Learned estimates of DFT results for materials that may not exist (not simulated directly).

Crystal & Symmetry & Theory & Result \\
\hline
CdGa$_4$O$_7$ & C2/c, No. 15 & ML-DFT (r2SCAN) & hole effective mass along the c axis 1.96 m_0 \\
GaNpTe$_2$ & R$\bar{3}$m, No. 166 & ML-r2SCAN+rVV10 & splitting of the top two valence bands 0.734 eV \\
C$_8$La$_{14}$Pd$_7$Ru$_7$Th$_5$ & P1, No. 1 & ML-DFT (r2SCAN) & v$_l$ 3.79 km/s \\
LaSNiGeSi2 & P3m1 & ML-DFT (r2SCAN) & V/N 18.9 A^3/atom \\